Machine-learning estimates, not calculations

| Crystal | Theory | Remark | Result |
|---|---|---|---|
| Ga(010)–LaPO$_4$(001) interface | ML-r2SCAN+rVV10 | this method failed a lab check: a work of adhesion's change between two substrates | separation work 0.6 J/m^2 |
| NbSe$_2$(0001)/ZrH$_2$(101) interface | ML-r2SCAN+rVV10 | - | ideal work of separation (W$_{sep}$) 1.44 J/m^2 |
| NbRu(111)/TiC(100) interface | ML-r2SCAN+rVV10 | - | ideal work of separation (W$_{sep}$) 3.5 J/m^2 |
| Fddd Sc2Te3(001) on Pnma LaScO3(001) | ML-r2SCAN+rVV10 | - | ideal work of separation (W$_{sep}$) 1.49 J/m^2 |
| Fd-3m TiW(100) [bcc (100)] on Pm-3m CuAu3(100) | ML-r2SCAN+rVV10 | - | ideal work of separation (W$_{sep}$) 4 J/m^2 |
| PdSb$_2$(100)/SiC$_2$N$_4$(100) interface | ML-r2SCAN+rVV10 | this method failed a lab check: work of separation | ideal work of separation (W$_{sep}$) 1.03 J/m^2 |
| HfSiO$_4$(100)/trigonal La$_2$O$_3$(0001) interface | ML-r2SCAN+rVV10 | - | ideal work of separation (W$_{sep}$) 2.04 J/m^2 |
| Au(111)–LiYF$_4$(112) interface | ML-r2SCAN+rVV10 | this method failed a lab check: a work of adhesion's change between two substrates | separation work 0.38 J/m^2 |
| I4/m Zr5Te4(110) on P4/mmm PdHg(101) | ML-r2SCAN+rVV10 | - | ideal work of separation (W$_{sep}$) 1.36 J/m^2 |
| P-62m Pt2Ge(11-21) on C2/m TaSb2(001) | ML-r2SCAN+rVV10 | - | ideal work of separation (W$_{sep}$) 3.19 J/m^2 |
| Ag$_2$BaGeS$_4$(001)/SrTe(100) interface | ML-r2SCAN+rVV10 | - | ideal work of separation (W$_{sep}$) 0.66 J/m^2 |
| InBr(010)/Si(111) interface | ML-r2SCAN+rVV10 | - | ideal work of separation (W$_{sep}$) 1.09 J/m^2 |
| Pt$_3$Sn(111)–Mo-terminated Mo$_3$Si(110) interface | ML-r2SCAN+rVV10 | this method has passed no lab check, and failed one on pairs that react | separation work 3.96 J/m^2 |
| NiSi$_2$(111)/hexagonal C(0001) interface | ML-r2SCAN+rVV10 | - | ideal work of separation (W$_{sep}$) 0.29 J/m^2 |
| WP$_2$(010)/PdHg(101) interface | ML-r2SCAN+rVV10 | - | ideal work of separation (W$_{sep}$) 1.92 J/m^2 |
| Pm-3m TiIr3(110) on Pa-3 RuS2(100) | ML-r2SCAN+rVV10 | this method failed a lab check: work of separation | ideal work of separation (W$_{sep}$) 2.71 J/m^2 |
| Na(100)/ZnSe(110) interface | ML-r2SCAN+rVV10 | this method failed a lab check: work of separation | ideal work of separation (W$_{sep}$) 0.55 J/m^2 |
| I4/mmm Hf3Te2(001) on P63/mmc Pt2B(10-10) | ML-r2SCAN+rVV10 | - | ideal work of separation (W$_{sep}$) 0.85 J/m^2 |
| Ag(100)/CsAu(110) interface | ML-r2SCAN+rVV10 | this method failed a lab check: work of separation | ideal work of separation (W$_{sep}$) 0.99 J/m^2 |
| MgF$_2$(101)/Mg$_3$Sb$_2$(0001) interface | ML-r2SCAN+rVV10 | - | ideal work of separation (W$_{sep}$) 0.69 J/m^2 |
| PaIr$_3$(100)/YCuS$_2$(100) interface | ML-r2SCAN+rVV10 | this method failed a lab check: work of separation | ideal work of separation (W$_{sep}$) 2.16 J/m^2 |
| R-3c LaCuO3(01-12) on P4/nmm ThOS(001) | ML-r2SCAN+rVV10 | this method failed a lab check: work of separation | ideal work of separation (W$_{sep}$) 1.75 J/m^2 |
| Fm-3m Th(111) on I4/mmm Ba2ZrS4(001) | ML-r2SCAN+rVV10 | this method failed a lab check: work of separation | ideal work of separation (W$_{sep}$) 1.02 J/m^2 |
| Pnma Ir2Si(001) on Pmc21 AlInN2(100) [wurtzite (11-20)] | ML-r2SCAN+rVV10 | this method failed a lab check: work of separation | ideal work of separation (W$_{sep}$) 2.43 J/m^2 |
| Fm-3m DyH2(111) on Fm-3m Ir(100) | ML-r2SCAN+rVV10 | - | ideal work of separation (W$_{sep}$) 3.84 J/m^2 |
| Fm-3m Pt(111) on Cmcm MgTi2O5(001) | ML-r2SCAN+rVV10 | this method failed a lab check: work of separation | ideal work of separation (W$_{sep}$) 1.2 J/m^2 |
| I4/mmm ZrAl3(001) on Fm-3m RbF(100) | ML-r2SCAN+rVV10 | this method failed a lab check: work of separation | ideal work of separation (W$_{sep}$) 0.56 J/m^2 |
| SrNbO$_3$(101)/NaBr(100) interface | ML-r2SCAN+rVV10 | this method failed a lab check: work of separation | ideal work of separation (W$_{sep}$) 1.01 J/m^2 |
| δ-NbN(100)/tetragonal GeO$_2$(101) interface | ML-r2SCAN+rVV10 | this method failed a lab check: work of separation | ideal work of separation (W$_{sep}$) 2.48 J/m^2 |
| YCu$_5$(0001)/FePt(001) interface | ML-r2SCAN+rVV10 | - | ideal work of separation (W$_{sep}$) 3.77 J/m^2 |
| NbAs$_2$(20-1)/MgAg(100) interface | ML-r2SCAN+rVV10 | - | ideal work of separation (W$_{sep}$) 2.21 J/m^2 |
| PtGe$_2$(110)/TiAl(001) interface | ML-r2SCAN+rVV10 | - | ideal work of separation (W$_{sep}$) 3.74 J/m^2 |